# Estimates from a network trained on simulations (not simulated directly)

Crystal	Theory	Remark	Formation energy [eV/atom]
a-Si0.94Sr0.06O1.94	ML-r2SCAN+rVV10	a learned potential made the glass	-3.0
a-Se0.64Te0.29S0.04Ge0.03	ML-r2SCAN+rVV10	a learned potential made the glass	0.1
a-O-S (20 at.% S, balance O, 2.555 g/cm3)	ML-r2SCAN+rVV10	a learned potential made the glass	-0.9
a-Al0.43Si0.33B0.24O1.66	ML-r2SCAN+rVV10	a learned potential made the glass	-2.9
amorphous Sb22Te15S50Se13	ML-r2SCAN+rVV10	a learned potential made the glass	0.0
a-N-C-Si (36 at.% C and 22 at.% Si, balance N, 2.998 g/cm3)	ML-r2SCAN+rVV10	a learned potential made the glass	-0.4
a-In0.67W0.2Ba0.13O1.74	ML-r2SCAN+rVV10	a learned potential made the glass	-2.1
amorphous Cu90La10 oxide	ML-r2SCAN+rVV10	a learned potential made the glass	-1.3